# Surrogate-model predictions for real and hypothetical materials (not simulated directly)

[ML-r2SCAN] ScZrSi (space group Cmcm), neutral silicon vacancy defect (VSi), Si-rich: ΔEf = 3.40 eV
[ML-r²SCAN+rVV10] CdGa4Sb4S (space group R3m), neutral sulfur vacancy defect (VS), S-rich: ΔEf = 2.97 eV
[ML-r2SCAN] Cu2MnO4 (space group I41/a), neutral O vacancy, O-rich: ΔEf = 2.34 eV
[ML-r2SCAN] barium zinc fluoride (BaZnF4) (space group Cmc21), neutral fluorine vacancy defect (VF), F-rich: ΔEf = 5.64 eV